{"compound": "Al4LaSr3", "space_group": "P4/mmm", "method": "ML-r²SCAN", "imaginary dielectric function ε2 (interband only) at 1 eV": 21}
{"compound": "Sr2ZnP3WN9", "space_group": "P-42_1m", "method": "ML-r²SCAN", "hole Fröhlich coupling constant": 2.9}